Output of a DFT surrogate for possibly hypothetical materials (not simulated directly)

| crystal | symmetry | system | method | remark | result |
|---|---|---|---|---|---|
| ZnGeO₃ | R3̄, #148 | I in an interstitial position | an ML model of the study of a defect (r2SCAN, against HSE06's band edges) | further charges may be stable | defect's formation energy in mid-gap, under the growth that favours it 7.42 eV |
| SbSiSeS₂ | P2₁/m, #11 | Ni incorporated on the Si sublattice, defect formation energy minimized over growth conditions | ML-r2SCAN+rVV10 with HSE06 band edges | further charges may be stable | formation energy with Fermi level in mid gap 1.15 eV |
| Sc2S3 | Fddd | interstitial Zn, in the growth that favours it most | ML-r2SCAN with HSE06 band edges | further charges may be stable | formation energy with Fermi level in mid gap -0.60 eV |
| YAg₃P₂S₈ | C2/c, #15 | Pd incorporated on the Ag sublattice | an ML model of the study of a defect (r2SCAN+rVV10, against HSE06's band edges) | further charges may be stable | defect's formation energy in mid-gap, under the growth that favours it 0.97 eV |
| Hf₄NbGa₂SbO₁₆ | Pm, #6 | H in an interstitial position | an ML model of the study of a defect (r2SCAN, against HSE06's band edges) | further charges may be stable | defect's formation energy in mid-gap, under the growth that favours it -0.01 eV |
| BaSiN2 | Cmce | La on Ba's site, in the growth that favours it most | ML-r2SCAN with HSE06 band edges | further charges may be stable | formation energy with Fermi level in mid gap 0.07 eV |
| BaTe₂O₆ | Cmcm, #63 | F incorporated on the O sublattice, defect formation energy minimized over growth conditions | ML-r2SCAN with HSE06 band edges | further charges may be stable | formation energy with Fermi level in mid gap 0.30 eV |
| Cd4Si2Se2S5 | Pnma | S vacancy, in the growth that favours it most | ML-r2SCAN with HSE06 band edges | further charges may be stable | formation energy with Fermi level in mid gap 1.35 eV |